Machine-learning estimates, not calculations

According to surrogate r2SCAN+rVV10, Fm-3m NiO(100) on P63/mmc InSe(0001) has a W_sep of 0.6 J m-2. According to surrogate r2SCAN+rVV10, Pb(111) on CaO(001) (rock salt structure) (remark: this method failed a lab check: a work of adhesion's change between two substrates) has a W_sep of 0.5 J m-2. At the surrogate r2SCAN+rVV10 level, K2Pt(110) grown on LaTaO4(100) shows a W_sep of 1.1 J m-2. According to surrogate r2SCAN+rVV10, W2B(211) grown on FePd(101) has a W_sep of 4.4 J m-2. According to surrogate r2SCAN+rVV10, Ta2Ni(211) grown on FeSe2(001) (remark: this method failed a lab check: work of separation) has a W_sep of 3.8 J m-2. According to surrogate r2SCAN+rVV10, Li2O(111) grown on Li3P(0001) has a W_sep of 0.6 J m-2. According to surrogate r2SCAN+rVV10, Nb3Pt(110) grown on ThGe(100) has a W_sep of 3.1 J m-2. According to surrogate r2SCAN+rVV10, Mo(110)/MoB2(10−14) (remark: this method has passed no lab check, and failed one on pairs that react) has a W_sep of 4.4 J m-2.